Surrogate-model predictions

crystal & functional & remark & work per unit area to separate the interface into two free surfaces [J/m²] \\
\hline
R3̄m B₆P(0001) covered by Pnma Nb₂C(100) & ML-r2SCAN+rVV10 & this method failed a lab check: work of separation & 4.1 \\
Immm Ti₃B₄(001) covered by I4/mcm Ta₂Si(211) & ML-r2SCAN+rVV10 & - & 3.4 \\
R3̄m LiPb(011̄2) covered by I4/mcm Mo₅Ge₃(110) & ML-r2SCAN+rVV10 & - & 1.9 \\
P6̄2m SrP(101̄0) covered by Fm3̄m Na₂S(111) & ML-r2SCAN+rVV10 & - & 0.6 \\
Immm LiC(101) on P-3m1 AgScSe2(0001) & ML-r2SCAN+rVV10 & - & 0.9 \\
P2₁/c Pd₇Se₂(001) covered by Pmmn Cu₃Sn(001) & ML-r2SCAN+rVV10 & - & 2.5 \\
I4₁/amd HfSiO₄(110) covered by P6/mmm VB₂(101̄2) & ML-r2SCAN+rVV10 & this method failed a lab check: work of separation & 1.2 \\
P6₃/mmc Be(0001) covered by Fm3̄m LaS(100) & ML-r2SCAN+rVV10 & - & 1.8 \\